# Properties predicted by machine learning for real and hypothetical materials

ML-r2SCAN meta-GGA predicts that BaSiN2 (P21/c) (at 300 K) has a percent of lattice heat conduction due to interband phonon tunneling of 6.5.
ML-r2SCAN meta-GGA predicts that the platinum cobalt ruthenium germanide PtCoRuGe2 (No. 119) has a C13 of 143 GPa.
ML-r2SCAN meta-GGA gives the strontium potassium bismuth oxide Sr2KBiO6 (No. 160) (T = 300 K) a heat-carrier mean free path (median) of 21.7 nm.
ML-r2SCAN meta-GGA predicts that hafnium germanate (No. 13) has a largest phonon frequency in the Brillouin zone of 834 cm⁻¹.
ML-r2SCAN+rVV10 predicts that F13HHf2Mg2O (No. 1) has a VB1–VB2 splitting of 0.071 eV.
ML-r2SCAN meta-GGA gives In3GaNi2B4Ru2 (Pbam) a saturation magnetization of 0.015 T.
ML-r2SCAN meta-GGA gives the (1 0 -1) face of alpha-potassium dichromate(VI) (from the bulk band edges) an EA of 4.58 eV.
ML-r2SCAN+rVV10 and r2SCAN gives NaO6TaTe (No. 163) a polaronic electron mass of 1.71 mₑ.
ML-HSE06 hybrid DFT predicts that the Cl(O) defect in C6H5K2AgO7 (No. 2) (remark: further charges may be stable) has a charge-state transition level (+/0) under the CBM of 2.94 eV.
ML-r2SCAN meta-GGA gives the Mo-Ni-In compound MoNi4In (No. 63) a lowest plasmon energy of 13.7 eV.
ML-r2SCAN+U gives Mn2NiO4Si (No. 8) a C33 of 152 GPa.
ML-r2SCAN meta-GGA predicts that the Ti-Pt-Ru-Au compound TiPtRuAu (No. 119) has an ωp,min of 3.36 eV.
ML-r2SCAN meta-GGA predicts that the yttrium ruthenium telluride Y7Ru2Te2 (No. 44) has an optical dielectric constant (real part, 633 nm) of 2.9.
ML-r2SCAN+rVV10 gives Fr2RbLuCl6 (Fm-3m) an energy separation to the next conduction band of 0.45 eV.
ML-r2SCAN shifted to the HSE06 gap predicts that ordered Ba0.5Ca0.5Al2O4 (No. 44) has an ideal solar cell efficiency η (thickness L = 0.5 μm, direct absorption) of 0.0 %.
ML-HSE06 hybrid DFT predicts that the rubidium zinc chloride Rb3Zn2Cl7 (No. 139) has an electronic contribution to the polarizability of 29.3 Å³ per formula unit.
ML-r2SCAN+U predicts that Cd2CoO4Si (No. 8) has an energy offset of the next same-spin conduction band of 1.17 eV.
ML-r2SCAN meta-GGA gives As2Au7InPt3Sr3 (No. 216) a C11 of 118 GPa.
ML-r2SCAN meta-GGA predicts that Ge2CuAl6 (P-3m1) has a highest plasma frequency ωp in any direction of 6.33 eV.
ML-HSE06 hybrid DFT predicts that C14H26CuSe20S2 (No. 2) has a predicted smallest direct band-gap energy Eg,dir of 1.75 eV.
ML-r2SCAN meta-GGA predicts that the Y-Ga-Cu-Pd compound Y6Ga6Cu5Pd4 (No. 164) has a charge-current spin polarization Pj of 3 %.
ML-r2SCAN+rVV10 shifted to the HSE06 gap gives C3H5BrCu2Ru4O (C2/c) a real refractive index (589 nm) of 3.57.
ML-r2SCAN meta-GGA gives the (1 0 0) face of sodium lanthanum chloride NaLaCl4 (No. 62) a filled surface-state level above Ev of 0.270 eV.
ML-r2SCAN meta-GGA gives the lithium lanthanum selenide LiLaSe2 (No. 166) an isochoric specific heat capacity (298 K) of 0.317 kJ/(kg K).